Formula	Space group	Theory	Remark	Result
RhSeBr	F-43m	ML-r2SCAN	-	hole mass 2.84 m_e
amorphous Ti0.56Mg0.28Cu0.16	-	ML-r2SCAN	a learned potential made the glass; the modulus is about 15% above a fully relaxed glass's	Young's modulus 74 GPa